The following values are all machine-learning estimates of the named functional's results, rather than calculations or measurements. Some random noise has been added.

Density functional theory with estimated HSE puts the binding energy (positive if they attract) (between neutral defects) for interstitial Ag next to interstitial O in 3C-SiC (F-43m) at 2.3 eV.
For reference, the estimated HSE neutral-state binding energy for one Br atom in place of a host Se atom as a nearest neighbour of Ti occupying one Mo site in MoSe$_2$ monolayer is 2.0 eV.
For the segregation energy (negative when the best interface site is more stable than a site inside the semiconductor) for one N atom in an interstitial position at the a-Ho$_2$Si$_2$O$_7$/Si(100) interface (remark: an idealized interface; a learned potential made the glass), the estimated r²SCAN value is 0.2 eV.
Q: What is the estimated r²SCAN film-substrate work of separation (including relaxation, with the impurity remaining on the surface where it is more stable) for the Mo(110)/KCl(001) (rock salt structure) boundary decorated with 7.7e14 atoms/cm² of B (remark: not checked against measurements)? A: 0.1 J/m^2.
The estimated r2SCAN+rVV10 work of separation (relaxed, with the impurity staying on whichever surface gives the lower energy) for an interface holding B at 1.8 atoms per nm² between Pb(001) and WO$_2$(111) (tugarinovite structure) (remark: this method has passed no lab check, and failed one on pairs that react) is about 0.6 J/m^2.
Here the relaxed adhesion energy (work per area to split the interface, minimized over which surface keeps the impurity) for In(101) on Ta-terminated TaB$_2$(0001) (aluminium diboride structure) with S at 5.4 atoms per nm² trapped beneath the film (remark: this method has passed no lab check, and failed one on pairs that react) is given by estimated r2SCAN+rVV10 as 1.26 J/m^2.
The value we adopt for the estimated r²SCAN relaxed work of separation (impurity left on the energetically preferred surface) of a layer of TiN(001) on a substrate of Si-terminated V$_3$Si(111) (A15 structure) with H at a dose of 1.1e15 cm^-2 sandwiched between them (remark: not checked against measurements) is 0.7 J/m^2.
